Predictions of a model fitted to DFT for real and hypothetical materials:

Q: What does ML-HSE06 hybrid DFT give for S₆₅Ge₂₄Te₁₁ glass (remark: a learned potential made the glass)?
A: The estimated bandgap without tail states is 2.63 eV.